These calculated values have been blurred a little, so none is exact

At the approximate DFT-HSE06 level, a defect pair of B replacing C and B replacing C (BC–BC) in beta-silicon carbide shows a (0/-1) CTL above the VBM of 1.22 eV.

At the approximate DFT-HSE06 level, a defect pair of F replacing O and Ga replacing Hf (FO–GaHf) in HZO (HfZrO4) [Pc, no. 7] (an ordered alloy) shows a binding energy E_b (F_{O}• + Ga_{Hf}′ -> (F_{O}-Ga_{Hf})×, energy cost of separating the pair) of 0.14 eV.